Estimates for ideal, clean interfaces

Compound & Theory & Remark & Result \\
\hline
I-4 Ni3P(110) on I4/mmm MoSi2(101) & ML-r2SCAN+rVV10 & - & interface separation energy 3.25 J m⁻² \\
Pnma Ca2Si(011) on Cmcm BaCu4S3(010) & ML-r2SCAN+rVV10 & - & interface separation energy 1.13 J m⁻² \\
P6$_3$22 Ni$_3$N(0001)/P4/nmm LaCuOSe(100) junction & ML-r2SCAN+rVV10 & this method failed a lab check: work of separation & interface separation energy 1.83 J m⁻² \\
P21/m Pt6Si5(001) on P63/mmc GaS(0001) & ML-r2SCAN+rVV10 & this method failed a lab check: work of separation & interface separation energy 0.92 J m⁻² \\
Cmcm SrSn(001)/Pnma CuSbS$_2$(001) junction & ML-r2SCAN+rVV10 & this method failed a lab check: work of separation & interface separation energy 1.04 J m⁻² \\
Fm-3m InTe(110) on Pm-3m FeNi3(110) & ML-r2SCAN+rVV10 & - & interface separation energy 2.48 J m⁻² \\
CuZn(110) on B-terminated CuAl2-type Mo$_2$B(001) & ML-r2SCAN+rVV10 & this method has passed no lab check, and failed one on pairs that react & work of interfacial separation per unit area 3.16 J m⁻² \\
Pnma Cr3C2(001) on Fm-3m Rh2P(100) & ML-r2SCAN+rVV10 & - & interface separation energy 5.49 J m⁻² \\